Learned estimates of DFT results for materials that may not exist (not first-principles results)

ML-r²SCAN+rVV10 gives P2$_{1}$3 ZrOS(110) grown on P-3m1 Gd$_{2}$O$_{3}$(0001) (remark: this method failed a lab check) a separation work of 1.60 J/m2.
ML-r²SCAN+rVV10 predicts that Cmc2$_{1}$ WP$_{2}$(010) grown on P-3m1 Ba$_{3}$MgNb$_{2}$O$_{9}$(01-11) (remark: this method failed a lab check) has a separation work of 0.85 J/m2.
ML-r²SCAN+rVV10 gives P4/mmm CuAu(001) on Fm-3m RbBr(100) (remark: this method failed a lab check) a separation work of 0.46 J/m2.
ML-r²SCAN+rVV10 gives Fm-3m CaSe(100) on P63/mcm Y5Ge3(10-10) (remark: this method failed a lab check) a separation work of 1.17 J/m2.
ML-r²SCAN+rVV10 predicts that Pm-3m Na3OCl(100) on Cmcm LaRh(010) (remark: this method failed a lab check) has a separation work of 1.26 J/m2.
ML-r²SCAN+rVV10 predicts that I4/mcm Pt3Ge(211) on Fm-3m Yb(111) (remark: this method failed a lab check) has a separation work of 3.96 J/m2.
ML-r²SCAN+rVV10 gives Fm-3m LaN(100) on R-3 MgTiO3(10-14) (remark: this method failed a lab check) a separation work of 0.83 J/m2.
ML-r²SCAN+rVV10 predicts that Fd-3m Co3O4(110) on P3221 SiO2(01-11) (remark: this method failed a lab check) has a separation work of 1.86 J/m2.
ML-r²SCAN+rVV10 gives Fm-3m La(100) grown on P6$_{3}$/mmc Hf$_{2}$S(0001) (remark: this method failed a lab check) a separation work of 2.69 J/m2.
ML-r²SCAN+rVV10 gives P6$_{3}$mc MoN(10-10) grown on Fm-3m Na$_{2}$S(111) (remark: this method failed a lab check) a separation work of 0.76 J/m2.
ML-r²SCAN+rVV10 predicts that Ima2 Ca$_{2}$Ga$_{2}$O$_{5}$(010) grown on F-43m BP(100) (remark: this method failed a lab check) has a separation work of 2.50 J/m2.
ML-r²SCAN+rVV10 predicts that P6$_{3}$/mcm Zr$_{5}$Si$_{3}$(10-10) grown on P6$_{3}$/m Si$_{3}$N$_{4}$(10-10) (remark: this method failed a lab check) has a separation work of 3.55 J/m2.
ML-r²SCAN+rVV10 gives P4$_{2}$/mnm CrO$_{2}$(100) grown on C2/m PaOBr$_{3}$(10-1) (remark: this method failed a lab check) a separation work of 0.37 J/m2.
ML-r²SCAN+rVV10 predicts that P4/mbm Ta$_{3}$B$_{2}$(100) grown on P4/mmm FePt(001) (remark: this method failed a lab check) has a separation work of 5.13 J/m2.
ML-r²SCAN+rVV10 gives Pm-3m BaMoO$_{3}$(100) grown on F-43m SiC(100) (remark: this method failed a lab check) a separation work of 3.54 J/m2.
ML-r²SCAN+rVV10 predicts that Pbca ZnAs(010) grown on Fm-3m GeTe(111) (remark: this method failed a lab check) has a separation work of 0.59 J/m2.
ML-r²SCAN+rVV10 predicts that C2/m MgV$_{2}$O$_{6}$(10-1) grown on P4/nmm BaHfN$_{2}$(001) (remark: this method failed a lab check) has a separation work of 0.98 J/m2.
ML-r²SCAN+rVV10 predicts that P-3m1 Ta2C(0001) on I4/mmm Ba4As2O(110) (remark: this method failed a lab check) has a separation work of 1.14 J/m2.
ML-r²SCAN+rVV10 gives P-1 In$_{4}$Sn$_{3}$O$_{12}$(01-1) grown on I4/mmm Ca$_{4}$As$_{2}$O(001) (remark: this method failed a lab check) a separation work of 1.61 J/m2.
ML-r²SCAN+rVV10 predicts that P-4m2 InGaAs$_{2}$(100) [zincblende (110)] grown on F-43m LiZnN(100), lattice match 3 (remark: this method failed a lab check) has a separation work of 1.20 J/m2.
ML-r²SCAN+rVV10 predicts that P4/nmm TaMoN(001) grown on Cmcm NiB(110), lattice match 4 (remark: this method failed a lab check) has a separation work of 2.44 J/m2.
ML-r²SCAN+rVV10 predicts that P2$_{1}$/m PbTi$_{3}$O$_{7}$(001) grown on R-3m AgScO$_{2}$(0001) (remark: this method failed a lab check) has a separation work of 1.33 J/m2.
ML-r²SCAN+rVV10 predicts that P63mc CdS(10-10) on P63mc CdSe(10-10) (remark: this method failed a lab check) has a separation work of 0.53 J/m2.
ML-r²SCAN+rVV10 predicts that I41/amd Mo2N(001) on Pm-3n Nb3Ge(110) (remark: this method failed a lab check) has a separation work of 4.37 J/m2.
ML-r²SCAN+rVV10 predicts that Fm-3m LiF(100) grown on Pnnm FeSe$_{2}$(010) (remark: this method failed a lab check) has a separation work of 0.27 J/m2.
ML-r²SCAN+rVV10 predicts that Pnma CaZrO3(010) on P21/c La2Si2O7(011) (remark: this method failed a lab check) has a separation work of 1.50 J/m2.
ML-r²SCAN+rVV10 gives I4$_{1}$/a BaWO$_{4}$(001) grown on C2/m In$_{2}$Si$_{2}$O$_{7}$(110) (remark: this method failed a lab check) a separation work of 1.10 J/m2.
ML-r²SCAN+rVV10 predicts that Fd-3m Ge(110) on P-4m2 ScGaAs2(100) [zincblende (110)] (remark: this method failed a lab check) has a separation work of 1.76 J/m2.
ML-r²SCAN+rVV10 gives Pm-3m SrHg(100) grown on P4$_{2}$/mnm MgF$_{2}$(110), lattice match 4 (remark: this method failed a lab check) a separation work of 0.62 J/m2.
ML-r²SCAN+rVV10 predicts that Fm-3m TiN(100) on I-42d CdSnAs2(110) (remark: this method failed a lab check) has a separation work of 0.88 J/m2.
ML-r²SCAN+rVV10 gives Fm-3m HgF$_{2}$(100) grown on Fm-3m CaSe(100) (remark: this method failed a lab check) a separation work of 1.85 J/m2.
ML-r²SCAN+rVV10 gives F-43m SiC(110) grown on Fm-3m ScSb(100) (remark: this method failed a lab check) a separation work of 1.76 J/m2.